Estimated by a model fitted to DFT

Pm-3m PdCu3(100) on Pmc21 AlGaN2(100) [wurtzite (11-20)] | ML-r2SCAN+rVV10 (remark: this method failed a lab check: work of separation) | work of separation per unit area: 2.09 J/m^2
Xe(100) (Fm-3m) on top of BeO(10-10) (P63mc) | ML-r2SCAN+rVV10 | work of separation per unit area: 0.17 J/m^2
Cr2AlC(0001) (P63/mmc) on top of Li(110) (Im-3m) | ML-r2SCAN+rVV10 | work of separation per unit area: 2.19 J/m^2
TiC(100) (Fm-3m) on top of Th(100) (Fm-3m) | ML-r2SCAN+rVV10 | work of separation per unit area: 2.87 J/m^2